Estimates, from a fitted model

Columns: ML-estimated formation enthalpy [eV/atom]; ML-estimated bulk modulus [GPa]
KS2 (potassium tetrasulfide) = -0.80 16.0
cesium silver telluride (Cs3AgTe2) = -1.0 12.7
cesium technetium platinum chloride (Cs6Tc2PtCl18) = -1.6 12.2
samarium neodymium cobalt oxide (Sm0.9Nd0.1CoO2.982) = -2.6 184
thallium lanthanum fluoride (TlLaF6) = -3.2 72
TiZn = -0.23 107
Pnma GdCoO3 = -2.6 181
CoNa3Te4O11 = -1.5 40.0
S7Sb3 = -0.21 22.7
chromium cadmium oxide (CrCd2O5) = -1.6 70
CsH2ClO3 = -0.77 15.0
R-3m NiNO2 = -0.55 63
scandium silver arsenide (ScAg3As2) = -0.41 86
LiAg2 intermetallic = -0.13 63
FAl = -2.6 57
MgRu intermetallic = -0.02 125
HfTi2 intermetallic = -0.03 103
barium tantalum tungsten oxide (Ba7Ta4WO20) = -3.2 106
holmium iron selenide (HoFeSe3) = -1.2 62
Ir0.67Se1.98S0.02 = -0.39 97
Au2Cd3Se2Br2Cl6 = -0.72 21.8
GdNi2Sn intermetallic = -0.54 104
Mg2ZrSi2 = -0.48 86
FeOH = -1.0 85